Rough figures, taken from calculations and perturbed at random

The 1NN complex of Ge occupying one Al site with N at a site normally held by O in α-Al2O3 was studied in approximate HSE06, where its 0/-2 charge-state transition energy above the VBM equals 6.08 eV.